Fe₂RhIr₃ (space group Cmcm, #63) by ML-r2SCAN, quasi-harmonic to first order → r²SCAN orientation-averaged coefficient of linear thermal expansion at 300 K 8 10⁻⁶/K
Mg₂InB₃Mo₂Pt₅ (space group P4̄, #81) by ML-r2SCAN, quasi-harmonic to first order → r²SCAN orientation-averaged coefficient of linear thermal expansion at 300 K 9 10⁻⁶/K